ML-r2SCAN+rVV10 with HSE06 band edges predicts that PbS(100) on a Ge2Sb2Te5(0001) substrate has a band offset VBM(PbS) − VBM(Ge2Sb2Te5) of 0.16 eV.
ML-r2SCAN+rVV10 with HSE06 band edges predicts that LiCl(100) on a SrIn2P2(0001) substrate has a band offset VBM(LiCl) − VBM(SrIn2P2) of -4.14 eV.
ML-r2SCAN+rVV10 with HSE06 band edges predicts that Ba2ZnN2(001) on a hexagonal MoTe2(0001) substrate has a band offset VBM(Ba2ZnN2) − VBM(MoTe2) of 0.64 eV.
ML-r2SCAN+rVV10 with HSE06 band edges gives MgBe2N2(0001) on an orthorhombic perovskite BaTiO3(100) substrate a band offset VBM(MgBe2N2) − VBM(BaTiO3) of 2.03 eV.
ML-r2SCAN+rVV10 with HSE06 band edges predicts that tetragonal PbTiO3(100) on a SiC(110) (F-43m) substrate has a band offset VBM(PbTiO3) − VBM(SiC) of -1.24 eV.
ML-r2SCAN+rVV10 with HSE06 band edges predicts that As2Te3(100) on a MgGeP2(001) substrate has a band offset VBM(As2Te3) − VBM(MgGeP2) of 0.50 eV.
ML-r2SCAN+rVV10 with HSE06 band edges predicts that LaScO3(001) on a CaMoO4(101) substrate, fit 2 has a band offset VBM(LaScO3) − VBM(CaMoO4) of 1.37 eV.
ML-r2SCAN+rVV10 with HSE06 band edges gives Rb2PtC2(10-10) on a CaGeN2(100) substrate a band offset VBM(Rb2PtC2) − VBM(CaGeN2) of 0.98 eV.
ML-r2SCAN+rVV10 with HSE06 band edges predicts that rhombohedral MoS2(0001) on a Si(110) substrate, fit 3 has a band offset VBM(MoS2) − VBM(Si) of 0.00 eV.
ML-r2SCAN+rVV10 with HSE06 band edges predicts that Ba3MgNb2O9(11-20) on a Sc2O3(110) substrate has a band offset VBM(Ba3MgNb2O9) − VBM(Sc2O3) of -0.06 eV.
ML-r2SCAN+rVV10 with HSE06 band edges predicts that Ama2 Sr2GeSe4(010) on Fm-3m ScN(100) has a band offset VBM(Sr2GeSe4) − VBM(ScN) of -0.87 eV.
ML-r2SCAN+rVV10 with HSE06 band edges predicts that Pr2O2Se(0001) on a Ge(111) substrate (remark: 4f levels left out) has a band offset VBM(Pr2O2Se) − VBM(Ge) of -1.63 eV.
ML-r2SCAN+rVV10 with HSE06 band edges gives P-4m2 AlInAs2(112) [zincblende (110)] on P42/mnm SnO2(100), fit 2 a band offset VBM(AlInAs2) − VBM(SnO2) of 3.11 eV.
ML-r2SCAN+rVV10 with HSE06 band edges predicts that R-3c LaAlO3(10-14) on R-3m Sr3V2O8(01-12) has a band offset VBM(LaAlO3) − VBM(Sr3V2O8) of 0.61 eV.
ML-r2SCAN+rVV10 with HSE06 band edges gives triclinic HfZrO4(101) [baddeleyite (-101)] on a PbSe(100) substrate a band offset VBM(HfZrO4) − VBM(PbSe) of -3.03 eV.
ML-r2SCAN+rVV10 with HSE06 band edges predicts that SrN2O6(100) on an AlInP2(100) [zincblende (110)] substrate has a band offset VBM(SrN2O6) − VBM(AlInP2) of -4.25 eV.